compound  functional  remark  result
In0.375Ga0.625As0.8125Sb0.1875/Cd0.0625Mg0.9375Se on GaAs0.625Sb0.375(110)  ML-HSE06 + SOC  this method failed a lab check  conduction band offset of Cd₀.₀₆₂₅Mg₀.₉₃₇₅Se with respect to In₀.₃₇₅Ga₀.₆₂₅As₀.₈₁₂₅Sb₀.₁₈₇₅ 0.78 eV
interface of Al₀.₆₂₅Ga₀.₃₇₅As₀.₀₆₂₅Sb₀.₉₃₇₅ with AlAs₁₋ₓSbₓ (x = 0.875), strained to GaSb (001)  ML-HSE06 + SOC  this method failed a lab check  conduction band offset of AlAs₀.₁₂₅Sb₀.₈₇₅ with respect to Al₀.₆₂₅Ga₀.₃₇₅As₀.₀₆₂₅Sb₀.₉₃₇₅ -0.04 eV